Calculated results with some random noise added

{"compound": "ferroelectric orthorhombic HfO2", "system": "complex of a vacant Hf site and the O vacancy", "method": "approximate HSE06", "remark": "v_Hf(-4) may not be converged; v_Hf can rearrange into a lower defect", "binding energy for v_Hf(-4) + v_O(+1) → v_Hf–v_O(-3) [eV]": 1.87}
{"compound": "rock-salt ZrN", "system": "He in interstitial configuration", "method": "approximate r2SCAN", "migration energy (in all three dimensions) [eV]": 1.29}
{"compound": "GaAs", "system": "interstitially diffusing W, q = +2, zinc-blende, unpaired electrons: 2", "method": "approximate HSE06", "remark": "The search reached its limit of time before it had tried every likely hop, so a lower path is likelier than usual; If the spin changes on the way, to 4 unpaired electrons, the barrier in r2SCAN could be as low as 1.17 eV; If the spin changes on the way, to 4 unpaired electrons, the barrier in HSE06 could be as low as 1.24 eV", "migration energy (in all three dimensions) [eV]": 1.81}
{"compound": "crystalline InGaZnO4, with Ga and Zn ordered in rows", "system": "extra O atom between lattice sites paired with the Si_Ga substitutional defect at nearest-neighbour distance", "method": "approximate HSE06", "stabilization energy of the pair in Si_Ga(+1) + O_i(+1) → Si_Ga–O_i(+2) [eV]": -0.23}
{"compound": "Y2O3", "space_group": "Ia-3", "system": "interstitial Sn atom carrying total charge 0, bixbyite", "method": "approximate r2SCAN", "remark": "The lowest form's or the saddle's largest moves, in the smaller cell and then in HSE06, add up to over 0.8 Å, so HSE06's value is less sure", "activation energy for migration (in all three dimensions) [eV]": 1.05}
{"compound": "Hf0.5Zr0.5O2 in hafnia's polar orthorhombic form, with Hf and Zr in alternate (001) planes", "system": "nearest-neighbour configuration of W on the Hf sublattice and Si substituting for Hf", "method": "approximate HSE06", "charge transition level (0/-1) below the conduction band minimum [eV]": 1.3}
{"compound": "InGaAs2", "space_group": "P-4m2", "system": "interstitial lanthanum diffusion, ordered zinc-blende, charge +3", "method": "approximate r2SCAN", "migration enthalpy (within the (0 0 1) plane) [eV]": 0.45}
{"compound": "bixbyite In2O3", "system": "O at an interstitial site in the first coordination shell of a single Si atom replacing In", "method": "approximate HSE06", "+1/-1 ionization level above the VBM [eV]": 2.23}
{"compound": "4H-SiC", "system": "As on Si's site next to Si on C's site", "method": "approximate HSE06", "remark": "As_Si–Si_C(+1) can rearrange into a lower defect; As_Si–Si_C can rearrange into a lower defect", "transition level above valence band (+1/-1) [eV]": 2.96}
{"compound": "diamond (C)", "system": "oxygen substituting for carbon paired with tin at a carbon site", "method": "approximate HSE06", "binding energy with the Fermi level at mid-gap [eV]": 3.86}
{"compound": "ZrSiO4", "space_group": "I41/amd", "system": "P_Si-V_Zr complex", "method": "approximate HSE06", "remark": "P_Si–v_Zr can rearrange into a lower defect; the host may rearrange around v_Zr(0)", "charge-neutral pair binding energy [eV]": 5.3}
{"compound": "rutile GeO2", "system": "As-on-Ge substitution adjacent to one As atom in place of a host Ge atom", "method": "approximate HSE06", "binding energy (positive if they attract) (As_Ge(-1) + As_Ge(+1) → As_Ge–As_Ge(0)) [eV]": 0.75}
{"compound": "β-Si3N4", "system": "O_N-Si_N pair", "method": "approximate HSE06", "association energy for O_N(+1) + Si_N(-1) → O_N–Si_N(0) [eV]": 0.72}
{"compound": "wurtzite AlN", "system": "C_N-C_N complex", "method": "approximate HSE06", "stabilization energy of the pair in C_N(-1) + C_N(0) → C_N–C_N(-1) [eV]": 0.42}
{"compound": "BN", "space_group": "F-43m", "system": "H_i interstitial beside a Si_B substitution", "method": "approximate HSE06", "binding energy, neutral complex from neutral partners [eV]": 4.51}
{"compound": "m-ZrO2", "system": "Nb on the Zr sublattice adjacent to substitutional Y on the Zr site", "method": "approximate HSE06", "0/-1 thermodynamic level below the CBM [eV]": 1}